Estimates only: a machine-learned model predicted what each named method would give, and no value below is a calculation or measurement. Some random noise has been added.

Here the pair binding energy for B occupying one Hf site and interstitial Ni in adjacent positions in the HfO2 (Pca21) lattice (remark: all defects neutral) is given by surrogate HSE06 as about 7.1 eV.
In the surrogate HSE06 description of interstitial Al next to the Ti_Ga substitutional defect in InGaZnO4, the binding energy (energy released when two neutral defects form a neutral pair) is about -1.16 eV.
At the surrogate HSE06 level, the neutral-state binding energy for substitutional Te on the O site next to a single Mn atom replacing Sc in bixbyite Sc2O3 is about 1.96 eV.
Method: surrogate HSE06; property: complex binding energy (sum of the two neutral formation energies minus that of the neutral pair); structure: Sc at an interstitial site directly beside O on the N sublattice in bulk hexagonal BN; value: 1.1 eV.
Result for a defect pair in Al2O3 (R-3c) with the Br-on-O substitution next to one Ni atom in place of a host Al atom, surrogate HSE06 level, pair binding energy (neutral charge states, negative if unbound): 2.37 eV.
